crystal	symmetry	case	method	IP [eV]
Ga₃RuO₆(101̄) surface	C2	-	ML-DFT (r2SCAN)	5.19
Zn₃Si₂P₂Se₄(106) surface	I4̄2d	-	ML-DFT (r2SCAN)	5.77
ordered In₀.₅Al₀.₅As₀.₅P₀.₅(102) surface	I2₁2₁2₁	-	ML-DFT (r2SCAN)	5.54
KSb₃O₄Br₂(011) surface	Amm2	-	ML-DFT (r2SCAN)	5.57
LiTlCdTe₃(120) surface	Cm	-	ML-r²SCAN+rVV10	5.46
KHfAsSe(112̄0) surface	R3m	-	ML-r²SCAN+rVV10	4.06
Na4MgGe4Sb2S13	P1	(001) surface	ML-DFT (r2SCAN)	5.55
MgCr4O8	R-3m	(0001) surface	ML-r²SCAN+U	4.40
NaAg₃HfO₄(100) surface	P4̄3m	-	ML-DFT (r2SCAN)	4.93
CaMnI₄(100) surface	C2/m	-	ML-r²SCAN+rVV10	6.50
Be3Sc2Hf3O12	Ia-3d	(211) surface	ML-DFT (r2SCAN)	6.30
TlMn₂(PO₄)₃(011̄2) surface	R3̄c	-	ML-r²SCAN+rVV10	7.77
InSiCN(112̄0) surface	P3m1	-	ML-DFT (r2SCAN)	5.04
Ta2CdSn2MoO10	Fdd2	(013) surface	ML-DFT (r2SCAN)	4.96
BaBe₃O₄(0001) surface	P6₃22	-	ML-r²SCAN+rVV10	4.50
Ca₄Nb₂O₉(100) surface	P2₁/c	-	ML-r²SCAN+U	5.58